Estimates from a network trained on simulations for possibly hypothetical materials:

With ML-r²SCAN with HSE06 band edges, we obtain for an Ag-for-Mn substitution (Ag_Mn) in Suzuki phase Na₆MnCl₈ (in the growth that favours it most) (remark: further charges may be stable) a midgap formation energy of 0.34 eV.
Calculations on YInTiO₅ (Pbam) with ML-r²SCAN (remark: without LO-TO splitting) yield an ω_max(Γ) of 803 1/cm.
With ML-r²SCAN+rVV10 with HSE06 band edges, we obtain for antisite S on the Sb sublattice (S_Sb) in InSbS₄ (I-4) (remark: further charges may be stable) a (1−/0) defect level above the top of the valence band of 1.48 eV.
Calculations on the KHg(OSnAs)₃ (001) surface (Pnma) with ML-r²SCAN yield a specific surface energy of 0.16 J/m^2.
With ML-r²SCAN, we obtain for Ga₃Cu₈Ru₉Pt₃Au₉ (R-3m) a formation energy from the elements of -0.04 eV atom⁻¹.
With ML-r²SCAN, we obtain for YSc₂Pd₉ (P4/mmm) a predicted VBM–CBM gap of 0.00 eV.
Calculations on an orthorhombic TiSi(210)/tetragonal CuGaTe₂(110) stack with ML-r²SCAN+rVV10 with HSE06 band edges (remark: this method failed a lab check) yield an n-type barrier height of 0.67 eV.
Calculations on amorphous Ta51Ge39Ti5Nb5 oxide with ML-r²SCAN with HSE06's shift (remark: a learned potential made the glass; this method failed a lab check) yield a predicted E_g (Tauc) of 4.75 eV.
With ML-r²SCAN, we obtain for TlCu₃Se₄ (I-42m) a bulk modulus of 66 GPa.
Calculations on the cubic ZnSe(110)/tetragonal GeO₂(101) heterojunction with ML-r²SCAN+rVV10 with HSE06 band edges yield a VBM of the film relative to the substrate of 2.29 eV.
Calculations on an orthorhombic BaSiO₃(001)/cubic Ge(111) junction, fit 2 with ML-r²SCAN+rVV10 (remark: this method failed a lab check) yield an interfacial work of separation of 0.77 J/m^2.
With ML-r²SCAN, we obtain for the DyTi₂Ir₂ (105) surface (I4/mmm) a specific surface energy of 1.86 J/m^2.
Calculations on the (11-1) surface of Ca2Sb2O6(O2) (P-1) (from the bulk band edges) with ML-r²SCAN yield an ionization potential of 6.81 eV.
Calculations on amorphous C₀.₅₄Li₀.₃₂N₀.₁₄ (mass density 2.681 g cm⁻³) with ML-r²SCAN+rVV10 (remark: a learned potential made the glass) yield a modulus of elasticity of 265 GPa.
Calculations on Zn5Bi3As2Au5 (I4mm) with ML-r²SCAN+rVV10 yield an elastic shear modulus of 20.6 GPa.
Calculations on K₂Zr₂GeH₆O₁₀ (P-62m) (at 300 K) with ML-r²SCAN yield a κ_lat without phonon-isotope scattering of 1.62 W/mK.
Calculations on TiNi₅ (P4/mmm) with ML-r²SCAN yield an intraband plasma energy at the r2SCAN level of 3.40 eV.
Calculations on Ni(CO₃)(O₂) (P1) with ML-r²SCAN+U and HSE06 yield a static dielectric constant κ of 4.64.
Calculations on a neutral Sr monovacancy (V_Sr) in Sr₇YSnO₉ (I4mm) (Sr-rich) with ML-r²SCAN yield a formation enthalpy of 1.71 eV.
With ML-r²SCAN, we obtain for the Ti₆ZnBi (312) surface (Pm-3) a specific surface energy of 1.65 J/m^2.
With ML-r²SCAN, we obtain for NaSr₂AtO₆ (Fm-3m) a predicted VBM–CBM gap of 1.62 eV.
With ML-r²SCAN+rVV10, we obtain for an orthorhombic Sr₃Sn₂O₇(001)/tetragonal BaHfN₂(001) junction (remark: this method failed a lab check) an interfacial work of separation of 1.08 J/m^2.
With ML-r²SCAN+rVV10 with HSE06 band edges, we obtain for O on P's site in Ba3AlP3 (Pnma) (remark: further charges may be stable) a (0/1+) defect level above the top of the valence band of 1.30 eV.
Calculations on amorphous Mg₀.₃₇Ta₀.₂₅Ti₀.₂₅Zr₀.₁₃O₁.₇₅ with ML-r²SCAN with HSE06's shift (remark: a learned potential made the glass; this method failed a lab check) yield a predicted E_g (Tauc) of 4.45 eV.
With ML-r²SCAN, we obtain for La₂ScPd₃Au₄ (P-4m2) a bulk modulus of 105 GPa.
With ML-r²SCAN and r²SCAN+rVV10, we obtain for Cs₂₁Rb₃Ga₈O₂₄ (Cmce) an electronic dielectric constant of 3.14.
With ML-r²SCAN+rVV10 with HSE06 band edges, we obtain for a trigonal TiTe₂(0001)/cubic Li₂S(110) stack (remark: this method failed a lab check) an n-type barrier height of 3.16 eV.
With ML-HSE06, we obtain for a Fe-for-Sc substitution (Fe_Sc) in Sc₄C₃ (I-43d) (remark: further charges may be stable) a (0/1+) defect level above the top of the valence band of 0.01 eV.
With ML-r²SCAN, we obtain for an amorphous SiO₂/HfO₂ gate stack with 50% Gd–50% Ga oxide dipole layer (remark: a learned potential made the glass; this method failed a lab check; the HfO2 is largely crystalline) a threshold voltage shift of -0.210 V.
With ML-r²SCAN, we obtain for Ag₃Sn (I4/mmm) a direction-averaged coefficient of linear thermal expansion (CLTE) at room temperature of 24.5 ×10⁻⁶ K⁻¹.
Calculations on the (331) surface of Ta2TiAl (Fm-3m) with ML-r²SCAN yield a specific surface energy of 2.26 J/m^2.
With ML-r²SCAN, we obtain for CsCaF₃ (cesium calcium fluoride) (Pnma) a formation energy from the elements of -3.72 eV atom⁻¹.